Estimates, from a fitted model

Columns: ML-estimated fundamental band gap [eV]; ML-estimated thermal expansion coefficient [10⁻⁶/K]; ML-estimated bulk modulus [GPa]
Sr3Tb0.7Gd0.3RhO6: 2.43, 11.3, 125
LiSrN: 1.41, 14.8, 60
Ca4Zn3Sn3CN10: 2.29, 8.8, 102
Ba7Cd5Sb2P6: 0.94, 13.5, 41.9
KGaS2O8 [#12]: 6.63, 18.9, 33.8
Pb0.94Ce0.06Te: 0.35, 20.0, 40.9
Eu2Cd0.8Ba0.2As2: 0.71, 14.5, 48.7
MgGd2O4: 5.67, 11.0, 134